Estimated by a model fitted to DFT

| Crystal | Space group | Case | Theory | Rate-limiting migration barrier [eV] |
|---|---|---|---|---|
| HfO2 | P21/c | Ag migration by the interstitial mechanism, monoclinic, charge 0 | surrogate r2SCAN | 2.08 |